Approximate values from a learned model for materials that may not exist (not first-principles results).

Ca₃Ac₂Si₃O₁₂ (Ia3̄d, no. 230), lithium substituting for calcium; ML-HSE (remark: further charges may be stable); charge-state transition level (1-/0) referenced to the VBM 0.70 eV
AuCl (I4₁/amd, no. 141), sulfur substituting for chlorine; ML-DD-RSH-CAM (remark: further charges may be stable); charge-state transition level (1-/0) referenced to the VBM 1.66 eV
Hf₃Mg₂Cd₄O₁₂ (P1, no. 1), aluminum substituting for hafnium; ML-HSE (remark: further charges may be stable); charge-state transition level (1-/0) referenced to the VBM 0.85 eV
Zn₆TeS₅ (Pm, no. 6), lithium substituting for zinc; ML-HSE (remark: further charges may be stable); charge-state transition level (1-/0) referenced to the VBM 0.14 eV
ZnTe (P6₃mc, no. 186), antisite zinc on the tellurium sublattice; ML-HSE (remark: further charges may be stable); charge-state transition level (1-/0) referenced to the VBM 1.37 eV
Ga2SiO (I-42d), O on Ga's site; ML-HSE (remark: further charges may be stable); charge-state transition level (1-/0) referenced to the VBM 0.35 eV
RhPSe3 (Pnma), P on Se's site; ML-r2SCAN with HSE06 band edges (remark: further charges may be stable); charge-state transition level (1-/0) referenced to the VBM 0.43 eV
TbErAg₂Se₄ (Cmm2, no. 35), magnesium substituting for terbium; ML-HSE (remark: further charges may be stable; 4f levels left out); charge-state transition level (1-/0) referenced to the VBM 0.01 eV
MgCO3·3H2O (P21/c), Li on Mg's site; ML-DD-RSH-CAM (remark: further charges may be stable); charge-state transition level (1-/0) referenced to the VBM 3.28 eV
S (P3₁21, no. 152), oxygen on a lattice site; ML-r2SCAN+rVV10 with HSE06 band edges (remark: further charges may be stable); charge-state transition level (1-/0) referenced to the VBM 2.02 eV
GaSb (F-43m), N on Sb's site; ML-HSE (remark: further charges may be stable); charge-state transition level (1-/0) referenced to the VBM 0.76 eV
RuSiO₄ (I4₁md, no. 109), antisite silicon on the ruthenium sublattice; ML-DD-RSH-CAM (remark: further charges may be stable); charge-state transition level (1-/0) referenced to the VBM 2.20 eV